Estimates for ideal, clean interfaces

## trigonal Ti2O(01-11)/tetragonal CdSiAs2(110)
ML-predicted r²SCAN+rVV10 results
remark: this method failed a lab check: work of separation
interface separation energy: 1.94 J m⁻²

## Be(0001)/ZnO(10−10)
ML-predicted r²SCAN+rVV10 results
remark: this method failed a lab check: a work of adhesion's change between two substrates
work of interfacial separation per unit area: 1.75 J m⁻²

## cubic Nb3Sn(100)/cubic ErMg(100)
ML-predicted r²SCAN+rVV10 results
interface separation energy: 3.01 J m⁻²

## hexagonal NbN(10-12)/cubic NbRh3(100)
ML-predicted r²SCAN+rVV10 results
interface separation energy: 4.62 J m⁻²

## P63/mmc Hf2S(0001) on P21/c Bi2O3(010)
ML-predicted r²SCAN+rVV10 results
remark: this method failed a lab check: work of separation
interface separation energy: 2.85 J m⁻²

## Cmcm TlI(001) on Fm-3m Li2Te(111)
ML-predicted r²SCAN+rVV10 results
interface separation energy: 0.32 J m⁻²

## hexagonal ScB2(11-20)/cubic HfB12(100)
ML-predicted r²SCAN+rVV10 results
interface separation energy: 4.68 J m⁻²

## cubic CoSi2(110)/trigonal MgCl2(0001)
ML-predicted r²SCAN+rVV10 results
remark: this method failed a lab check: work of separation
interface separation energy: 0.26 J m⁻²

## tetragonal NbP(001)/cubic Al(100)
ML-predicted r²SCAN+rVV10 results
interface separation energy: 3.52 J m⁻²

## cubic YB6(111)/rhombohedral CaSnO3(0001)
ML-predicted r²SCAN+rVV10 results
remark: this method failed a lab check: work of separation
interface separation energy: 0.84 J m⁻²

## C2/m NbSb2(001) on P42/nmc HfO2(001)
ML-predicted r²SCAN+rVV10 results
remark: this method failed a lab check: work of separation
interface separation energy: 1.64 J m⁻²

## cubic ScAl3(100)/tetragonal Hf2Si(001)
ML-predicted r²SCAN+rVV10 results
interface separation energy: 3.94 J m⁻²

## Fm-3m LiBr(100) on Cmce Ba2PdF6(100)
ML-predicted r²SCAN+rVV10 results
interface separation energy: 0.57 J m⁻²

## orthorhombic ZrSi(010)/tetragonal Ca4Sb2O(001)
ML-predicted r²SCAN+rVV10 results
remark: this method failed a lab check: work of separation
interface separation energy: 0.8 J m⁻²

## hexagonal ThNi2(0001)/tetragonal Ti2N(110)
ML-predicted r²SCAN+rVV10 results
interface separation energy: 4.91 J m⁻²

## tetragonal MoSi2(110)/rhombohedral Bi2Te2Se(0001)
ML-predicted r²SCAN+rVV10 results
remark: this method failed a lab check: work of separation
interface separation energy: 1.37 J m⁻²

## orthorhombic VB(010)/cubic KI(110)
ML-predicted r²SCAN+rVV10 results
remark: this method failed a lab check: work of separation
interface separation energy: 0.61 J m⁻²

## Ru(0001) on NaF(110) (rock salt structure)
ML-predicted r²SCAN+rVV10 results
remark: this method failed a lab check: a work of adhesion's change between two substrates
work of interfacial separation per unit area: 0.64 J m⁻²

## cubic Cu(111)/cubic BaZrO3(110)
ML-predicted r²SCAN+rVV10 results
remark: this method failed a lab check: work of separation
interface separation energy: 1.06 J m⁻²

## P63/mmc Ti2InN(0001) on Pnma PdSi(101)
ML-predicted r²SCAN+rVV10 results
interface separation energy: 4.08 J m⁻²

## I-42m Cu2CdSnS4(001) on Cm InGa3N4(010) [wurtzite (11-20)]
ML-predicted r²SCAN+rVV10 results
interface separation energy: 1.13 J m⁻²

## cubic PtAl(100)/tetragonal CuInSe2(110)
ML-predicted r²SCAN+rVV10 results
remark: this method failed a lab check: work of separation
interface separation energy: 1.12 J m⁻²

## SiO2(001) [P41212]/orthorhombic CaBr2(010)
ML-predicted r²SCAN+rVV10 results
interface separation energy: 1.38 J m⁻²

## trigonal Ag2F(01-11)/cubic ZnTe(110)
ML-predicted r²SCAN+rVV10 results
remark: this method failed a lab check: work of separation
interface separation energy: 0.89 J m⁻²

## Pnma GeS(001) on P-1 HfZrO4(001) [baddeleyite (001)]
ML-predicted r²SCAN+rVV10 results
interface separation energy: 0.6 J m⁻²

## cubic RuAl(110)/cubic TmNiSb(100)
ML-predicted r²SCAN+rVV10 results
remark: this method failed a lab check: work of separation
interface separation energy: 2.81 J m⁻²

## Fd-3m SrPd2(110) on Fd-3m ZnAl2O4(110)
ML-predicted r²SCAN+rVV10 results
remark: this method failed a lab check: work of separation
interface separation energy: 1.88 J m⁻²

## I41/amd Sn(101) on P63/mmc Be(10-10)
ML-predicted r²SCAN+rVV10 results
interface separation energy: 1.63 J m⁻²

## tetragonal V3B2(110)/orthorhombic NiB(111)
ML-predicted r²SCAN+rVV10 results
interface separation energy: 5.06 J m⁻²

## hexagonal Sr(10-11)/cubic SrO(100)
ML-predicted r²SCAN+rVV10 results
remark: this method failed a lab check: work of separation
interface separation energy: 0.53 J m⁻²

## cubic Co2FeAl(110)/hexagonal Zr(10-11)
ML-predicted r²SCAN+rVV10 results
interface separation energy: 4.06 J m⁻²

## tetragonal Hf2Si(211)/cubic Mo(110)
ML-predicted r²SCAN+rVV10 results
interface separation energy: 4.9 J m⁻²